Please note that all values here are machine-learned estimates of the indicated method's results, not actual calculations or measurements. Some random noise has been added.

Using surrogate r2SCAN+rVV10, we find that the interfacial work of separation (both surfaces relaxed, impurity retained by the one that binds it more strongly) for the RuAl(110)-on-YAlO3(100) (orthorhombic perovskite structure) interface carrying 0.33 ML of Mn (remark: this method failed a lab check: a work of adhesion's change between two substrates) is 1.8 J/m².
Note that the surrogate r2SCAN work of adhesion (energy per area to part the interface into relaxed surfaces, leaving the impurity where the energy is lower) for the Fe(110)-on-Hf-ended orthorhombic perovskite-type SrHfO3(010) interface carrying N impurities at 6.0e14 cm⁻² (remark: not checked against measurements) is 1.5 J/m².
For Ni(111) on AlF3(11-20) (rhombohedral trifluoride structure) with S at an areal density of 13.0 nm^-2 between them (remark: this method failed a lab check: a work of adhesion's change between two substrates), the impurity-modified work of separation at the surrogate r2SCAN+rVV10 level of theory is 0.4 J/m2.
For reference, the surrogate r2SCAN+rVV10 relaxed separation work for Au(001) on WO3(001) (monoclinic tungsten trioxide structure) with 1/3 ML of C between them (remark: this method failed a lab check: a work of adhesion's change between two substrates) is 0.7 J/m².
Going by surrogate r2SCAN+rVV10, the relaxed work of separation (cost per unit area of detaching the film, with the impurity on the more favourable face) for the Ru(0001)-on-BaO-ended cubic perovskite-type BaZrO3(001) interface carrying an amount of C equivalent to 0.18 ML (remark: this method failed a lab check: a work of adhesion's change between two substrates) should be 1.10 J/m².
Going by surrogate r2SCAN+rVV10, the relaxed separation energy per unit area for CrB-type NbB(111) covered first with Cr at 9.7 atoms per nm² and then with Cr(110) (remark: this method has passed no lab check, and failed one on pairs that react) should be 4.0 J/m².
For the Pt3Sn(111)/InTaO4(010) (wolframite structure) stack with 0.80 ML of H between the layers (remark: this method failed a lab check: a work of adhesion's change between two substrates), the work of adhesion (energy per area to part the interface into relaxed surfaces, leaving the impurity where the energy is lower) at the surrogate r2SCAN+rVV10 level of theory is 1.3 J/m2.
This section concerns Al(111) in contact with rutile-type MgF2(110) across an interface containing 2.5 H atoms per square nanometre (remark: this method failed a lab check: a work of adhesion's change between two substrates), whose interfacial work of separation in surrogate r2SCAN+rVV10 is 0.42 J/m².
Checked the surrogate r2SCAN+rVV10 relaxed work of separation (impurity left on the energetically preferred surface) for the Ru(0001)/Zr-ended aluminium diboride-type ZrB2(0001) boundary decorated with B at a coverage of 0.85 ML (remark: this method has passed no lab check, and failed one on pairs that react) and got 5.57 J/m2.
Surrogate r2SCAN | Ru(0001) deposited over 3.4 Cl atoms per square nanometre on CdF2(111) (fluorite structure) (remark: not checked against measurements) | relaxed separation work | 0.1 J/m2
The surrogate r2SCAN number for the relaxed work of separation of a layer of In(101) on a substrate of SiC(11-20) (4H structure) with a sheet density of 5.6e14 H atoms per cm² sandwiched between them (remark: not checked against measurements) is 1.1 J/m².
For In(101)/α-cristobalite-type SiO2(101) with N at 1/4 monolayer coverage between film and substrate (remark: this method failed a lab check: a work of adhesion's change between two substrates), surrogate r2SCAN+rVV10 gives the film-substrate work of separation (including relaxation, with the impurity remaining on the surface where it is more stable) as 0.2 J/m².
Using surrogate r2SCAN, we find that the relaxed interfacial work of separation for Cu(111) on B-ended aluminium diboride-type MgB2(10-14) with H impurities at 5.8e14 cm⁻² between them (remark: not checked against measurements) is about 1.69 J/m2.
